# Approximate values from a learned model for known or invented materials

When amorphous HfSiO4 with a SrRu overlayer is calculated with ML-r²SCAN (remark: a learned potential made the glass), the ideal work of separation with unrelaxed surfaces is 2.07 J/m².
We ran ML-r²SCAN on Sn2Ni5Rh [Immm] and found that its ωp is 3.47 eV.
We ran ML-r²SCAN on the (2 2 -1) surface plane of La3SnO [C2/m] and found that its E_vac − EF is 2.88 eV.
We ran ML-r2SCAN+rVV10 on amorphous (Al2O3)0.399(GeO2)0.434(SrO)0.168 (remark: a learned potential made the glass) and found that its ΔEf is -2.72 eV/atom.
We ran ML-r2SCAN+rVV10 on monolayer MoSSe (Se side down) on ZrSiS and found that its work of separation without relaxation is 0.30 J/m².
When amorphous Ga64As21Sb15 is calculated with ML-r2SCAN+D3 (remark: a learned potential made the glass), the predicted Eg excluding tail states is 1.48 eV.
When Sr3MoN4 [Pmn2_1] is calculated with ML-HSE06 with spin-orbit coupling where it matters, over all directions, the electron band mass is 1.22 m0.
When Pb(111) deposited on La-terminated La2SiO5(010) is calculated with ML-r2SCAN+rVV10 (remark: this method failed a lab check), the separation work is 0.49 J/m².